# Output of a DFT surrogate for real and hypothetical materials (not calculations)

Formula  Space group  Functional  Formation energy from the elements [eV atom⁻¹]
K3Rb3Ga4Mo2As2  I-4  ML-r2SCAN meta-GGA  -0.19